La<sub>6</sub>S<sub>2</sub>Te<sub>9</sub> (No. 21) was studied in ML-r²SCAN+rVV10, where its ratio of bulk modulus to shear modulus equals 2.01.

Within ML-r²SCAN+rVV10, C<sub>22</sub>H<sub>24</sub>Yb<sub>2</sub>O<sub>16</sub> (No. 2) is found to have a ratio of bulk modulus to shear modulus of 2.39.

Al<sub>4</sub>IrPd<sub>3</sub>Y<sub>2</sub> (No. 115) was studied in ML-r2SCAN, where its ratio of bulk modulus to shear modulus equals 4.62.

Within ML-r²SCAN+rVV10, C<sub>12</sub>H<sub>18</sub>N<sub>4</sub>O<sub>6</sub>As (No. 2) is found to have a ratio of bulk modulus to shear modulus of 2.56.

Within ML-r2SCAN, ZnGeAsP (P2) is found to have a ratio of bulk modulus to shear modulus of 1.54.

Within ML-r2SCAN, Hf<sub>2</sub>N<sub>3</sub>Sr<sub>18</sub>Ti<sub>4</sub> (No. 4) is found to have a ratio of bulk modulus to shear modulus of 1.75.

AuGaHTi (No. 47) was studied in ML-r2SCAN, where its ratio of bulk modulus to shear modulus equals 2.79.

Within ML-r²SCAN+rVV10, As<sub>4</sub>Cu<sub>5</sub>HfSr (No. 156) is found to have a ratio of bulk modulus to shear modulus of 2.48.